Task: estimate the ML-r2SCAN+rVV10 result for Cs2BaO2 (R-3m, rhombohedral).
Answer: bulk modulus 23 GPa

Q: What does ML-r2SCAN+U give for Sr2BiCoO6 (I4/m, tetragonal)?
A: The bulk modulus is 139 GPa.